Surrogate-model predictions

Within estimated r2SCAN+rVV10, a D0a Cu3Al(100)/triclinic CaGe2O5(010) junction (remark: this method failed a lab check: work of separation) is found to have a work of separation of 0.95 J/m².
a cubic V3Ge(110)/tetragonal SnO2(100) junction was studied in estimated r2SCAN+rVV10 (remark: this method failed a lab check: work of separation), where its work of separation equals 4.75 J/m².
Pbam Y4C5(110) on R-3m LiPb(10-11) was studied in estimated r2SCAN+rVV10, where its work of separation equals 1.42 J/m².
Within estimated r2SCAN+rVV10, CoAl(110)/zabuyelite-type Li2CO3(001) (remark: this method failed a lab check: a work of adhesion's change between two substrates) is found to have a work of separation of 0.37 J/m².
Within estimated r2SCAN+rVV10, a cubic MgTe2(110)/cubic ZrO2(110) junction is found to have a work of separation of 0.99 J/m².
Im-3m Ta(100) on P4/mmm PdHg(110) was studied in estimated r2SCAN+rVV10, where its work of separation equals 3.25 J/m².
Within estimated r2SCAN+rVV10, Fm-3m Co2MnSi(111) on P6/mmm VB2(10-11) is found to have a work of separation of 3.96 J/m².
a cubic Laves phase LuIr2(100)/chalcopyrite CuAlTe2(001) junction was studied in estimated r2SCAN+rVV10 (remark: this method failed a lab check: work of separation), where its work of separation equals 2.22 J/m².
a hexagonal Nb4AlC3(0001)/trigonal CaMg2N2(0001) junction was studied in estimated r2SCAN+rVV10 (remark: this method failed a lab check: work of separation), where its work of separation equals 1.37 J/m².
Within estimated r2SCAN+rVV10, Fm-3m YB12(110) on P63/mcm Hf5Si3(10-10) is found to have a work of separation of 4.88 J/m².
Within estimated r2SCAN+rVV10, a trigonal HfTe2(0001)/rhombohedral TlBiTe2(01-12) junction (remark: this method failed a lab check: work of separation) is found to have a work of separation of 0.2 J/m².
a tetragonal BiOBr(001)/cubic HfPdSn(100) junction was studied in estimated r2SCAN+rVV10, where its work of separation equals 0.68 J/m².